Surrogate-model predictions

[ML-estimated HSE06] polar orthorhombic HfO2, N substituting for O as a nearest neighbour of one Be atom in place of a host Hf atom (remark: shallow levels aren't counted): location of ε(-2/-3) above the valence band edge = 2.76 eV
[ML-estimated HSE06] α-quartz SiO2, first-neighbour pair formed by Nb at a site normally held by Si and Hf occupying one Si site (remark: shallow levels aren't counted): transition level above valence band (0/-1) = 5.7 eV
[surrogate HSE06] monoclinic ZrO2 (space group P21/c), P_O-Ti_Zr complex (remark: shallow levels aren't counted): ε(+3/-1) referenced to the valence band edge = 2.68 eV
[ML-predicted HSE06] silicon, nearest-neighbour pair of one Sc atom in place of a host Si atom and the In-on-Si substitution (remark: shallow levels aren't counted): transition level for +1/0 relative to the VBM = 0.17 eV
[estimated HSE06] wurtzite AlN (space group P63mc), La_Al-Li_i complex (remark: shallow levels aren't counted): +2/+1 charge-state transition energy above the VBM = 0.16 eV
[ML-predicted HSE06] α-Al2O3, single O vacancy as a nearest neighbour of Li occupying one Al site (remark: shallow levels aren't counted): transition level above valence band (0/-1) = 4.63 eV
[ML-estimated HSE06] beta-Ga2O3 (space group C2/m), nearest-neighbor pair of N replacing an O atom and Cd in place of one Ga atom (remark: shallow levels aren't counted): ε(-1/-2) − E_V = 3.09 eV
[ML-predicted HSE06] wurtzite GaN, Mg_Ga substitution next to substitutional W on the Ga sublattice (remark: shallow levels aren't counted): transition level above valence band (+2/+1) = 1.64 eV
[estimated HSE06] 4H-SiC, Cl atom occupying a C site beside Au replacing a Si atom (remark: shallow levels aren't counted): thermodynamic 0/-1 level above the valence band = 2.27 eV